# Machine-learning estimates (not first-principles results)

crystal & method & unrelaxed work of separation [J/m²] \\
\hline
TaSe$_2$–single-layer SnO interface & ML-r2SCAN+rVV10 & 0.25 \\
PdBi$_2$–single-layer antimonene interface & ML-r2SCAN+rVV10 & 0.35 \\
monolayer SnSe2 on Cu(100) & ML-r2SCAN+rVV10 & 3.07 \\
Pd(111)–single-layer α-In$_2$Se$_3$ (octahedral In down) interface & ML-r2SCAN+rVV10 & 1.64 \\